Estimates for ideal, clean interfaces

## Sr(111)/O-terminated PdCoO2(0001) interface
ML-predicted r²SCAN+rVV10 results
remark: this method has passed no lab check, and failed one on pairs that react
ideal work of separation (W_sep): 4.67 J/m2

## film of Pm-3m HfRu(110) on P-3m1 Sm2O2S(01-11)
ML-predicted r²SCAN+rVV10 results
remark: this method failed a lab check: work of separation
separation work: 2.09 J/m2

## P-3m1 TiTe2(0001) on P42/mnm ZnF2(110)
ML-predicted r²SCAN+rVV10 results
remark: this method failed a lab check: work of separation
separation work: 0.27 J/m2

## film of Pnnm NiSb2(110) on P6222 TaGe2(10-11)
ML-predicted r²SCAN+rVV10 results
separation work: 2.11 J/m2

## Pnma Ca2Si(001) on P42/mnm CoF2(101)
ML-predicted r²SCAN+rVV10 results
separation work: 2.05 J/m2

## film of Pm-3m Sc3InN(111) on P63/mmc Mo2GaC(0001)
ML-predicted r²SCAN+rVV10 results
separation work: 4.69 J/m2

## film of Pm-3m Ti3AlC(100) on Pm-3m MgPd(110)
ML-predicted r²SCAN+rVV10 results
separation work: 2.56 J/m2

## P63/mmc Re(0001) on P3121 Te(10-10)
ML-predicted r²SCAN+rVV10 results
remark: this method failed a lab check: work of separation
separation work: 2.55 J/m2

## film of P63/mmc CrSb(0001) on Fd-3m C(111)
ML-predicted r²SCAN+rVV10 results
remark: this method failed a lab check: work of separation
separation work: 3.97 J/m2

## Pnma Ca2Si(001) on Amm2 BaTiO3(100)
ML-predicted r²SCAN+rVV10 results
separation work: 2.12 J/m2

## film of Pnma PtSi(011) on Pm-3m MgAg(100)
ML-predicted r²SCAN+rVV10 results
separation work: 2.1 J/m2

## film of Pm-3m ScAl3(100) on I4/mmm In(110)
ML-predicted r²SCAN+rVV10 results
separation work: 1.71 J/m2